Estimated by a model fitted to DFT

Q: What does ML-predicted r2SCAN+rVV10 give for cubic Cr(100)/cubic Ni(100)?
A: The W_sep is 4.09 J/m².

Q: What does ML-predicted r2SCAN+rVV10 give for the interface between NiAl(110) and MgB-terminated MgB2(10−14) (remark: this method has passed no lab check, and failed one on pairs that react)?
A: The W_sep is 2.3 J/m².

Q: What does ML-predicted r2SCAN+rVV10 give for hexagonal Ti2GaC(0001)/hexagonal Hf5Si3(10-10)?
A: The W_sep is 4.27 J/m².

Task: estimate the ML-predicted r2SCAN+rVV10 result for hexagonal Hf5Ge3(0001)/rhombohedral RbErO2(10-14) (remark: this method failed a lab check: work of separation).
Answer: W_sep 1.62 J/m²

Task: estimate the ML-predicted r2SCAN+rVV10 result for tetragonal MnPt(101)/cubic Rb2O(111) (remark: this method failed a lab check: work of separation).
Answer: W_sep 0.57 J/m²

Task: estimate the ML-predicted r2SCAN+rVV10 result for cubic HoTl(110)/cubic Ti3InN(110).
Answer: W_sep 3.04 J/m²

Task: estimate the ML-predicted r2SCAN+rVV10 result for Fm-3m LaTe(100) on Pm-3m Po(100).
Answer: W_sep 1.51 J/m²

Task: estimate the ML-predicted r2SCAN+rVV10 result for hexagonal MgB2(10-11)/cubic ScPd3(100).
Answer: W_sep 3.29 J/m²